# Output of a DFT surrogate for known or invented materials

1. Tb5Co2Sb in I4/mcm: ML-r²SCAN reflectance (450 nm) 48 %
2. Sr$_3$GeP in C2/m: ML-r²SCAN+rVV10 reflectance (450 nm) 35 %
3. V2NiPtRh2 in P-1: ML-r²SCAN reflectance (450 nm) 68 %
4. S$_2$Ru$_3$ in Cmce: ML-r²SCAN reflectance (450 nm) 54 %
5. RhAu2 in R-3m: ML-r²SCAN reflectance (450 nm) 62 %
6. La$_3$NdLu$_2$Te$_2$Pt$_4$ in Amm2: ML-r²SCAN reflectance (450 nm) 38 %
7. ScVAg in Cmcm: ML-r²SCAN reflectance (450 nm) 51 %
8. CaYZn$_{14}$ in P$\bar{6}$m2: ML-r²SCAN reflectance (450 nm) 71 %
9. Ba$_2$YAl in P4mm: ML-r²SCAN reflectance (450 nm) 48 %
10. Y$_3$H$_2$Au in P4/mmm: ML-r²SCAN reflectance (450 nm) 33 %
11. Y$_3$TaRh$_2$ in P4/mmm: ML-r²SCAN reflectance (450 nm) 44 %
12. Mg$_4$Zn$_5$Ni in P4/mmm: ML-r²SCAN reflectance (450 nm) 76 %
13. SrHfZn in P4/nmm: ML-r²SCAN reflectance (450 nm) 46 %
14. Zr$_4$Rh$_2$N in Fd$\bar{3}$m: ML-r²SCAN reflectance (450 nm) 47 %
15. V$_5$Mo$_5$Si$_6$ in Amm2: ML-r²SCAN reflectance (450 nm) 54 %
16. Ta14NbC in Cmmm: ML-r²SCAN reflectance (450 nm) 46 %